ML estimates for known or invented materials (not simulated directly):

Calculations on monoclinic SnSi17C18 (Cm, no. 8) with ML-HSE06+D3 yield a predicted bandgap energy of 3.00 eV.
Calculations on a (001)-oriented surface of orthorhombic GdCo2Ni2B (Cmm2, no. 35) with ML-RPBE yield a RPBE ΔE_ads(*H) of -0.70 eV.
Calculations on triclinic Ba2Sc2CuAgSb2Se9 (P-1, no. 2) with ML-r2SCAN+rVV10, quasi-harmonic to first order yield a direction-averaged linear expansion coefficient αL(300 K) computed with the r2SCAN functional of 15.2 ppm/K.
With ML-r2SCAN+rVV10 with HSE06 band edges, we obtain for monolayer SnS2 on MoSi2(110) (remark: this method failed a lab check) an n-type SBH of 0.32 eV.
Calculations on a (103)-oriented surface of tetragonal Pt7SnP2 (I4/mmm, no. 139) with an ML model of the study of adsorption in HSE06+D4 (starting from r2SCAN's structures) yield an energy of adsorption of oxygen from D4-corrected HSE06 of 0.40 eV.
Calculations on the HfW2/AlGaN2(10-10) interface with ML-DFT-r2SCAN yield a γ_int of 0.66 J m-2.
With ML-HSE06 with spin–orbit coupling, we obtain for the interface of GaAsSb (43.75% Sb) with GaAsP (68.75% P), coherently strained to (001)-oriented In0.125Al0.875As (remark: this method failed a lab check) a CBO (GaAs0.3125P0.6875 relative to GaAs0.5625Sb0.4375) of 0.02 eV.
With ML-r2SCAN with HSE06's shift, we obtain for amorphous hafnium zirconium oxide (Zr/(Hf+Zr) = 0.03) (remark: a learned potential made the glass; this method failed a lab check) a predicted Tauc gap of 5.43 eV.
Calculations on a-In0.63Ge0.31W0.06O1.75 with ML-r2SCAN+rVV10 (remark: a learned potential made the glass) yield an energy of formation from the elements of -1.82 eV atom⁻¹.
With ML-DFT-r2SCAN, we obtain for Sr5In5Ga3Ag7 (R3m) a B0 of 49.2 GPa.
Calculations on Fm-3m TaC(100) on P63mc AlN(10-10) with ML-r2SCAN+rVV10 with HSE06 band edges (remark: this method failed a lab check) yield an n-type SBH of 2.76 eV.
Calculations on the interface of β-Al0.25In0.25Ga1.5O3 with β-(Al0.625Ga0.375)2O3, coherently strained to (−201)-oriented β-Al1.25In0.5Ga0.25O3 with an ML model of a dielectric-dependent hybrid with spin–orbit coupling (remark: this method failed a lab check) yield a CBO (β-Al1.25Ga0.75O3 relative to β-Al0.25In0.25Ga1.5O3) of 0.86 eV.